Neural-network predictions for materials that may not exist.

Formula; Method; Remark; Result
C₄₉-TiSi₂ deposited on β-Ga₂O₃(001); ML-r2SCAN; -; interface energy -0.74 J/m²
amorphous Zr₀.₅₁N₀.₃W₀.₁₁Ta₀.₀₈; ML-r2SCAN; a learned potential made the glass; density 8.62 g/cm³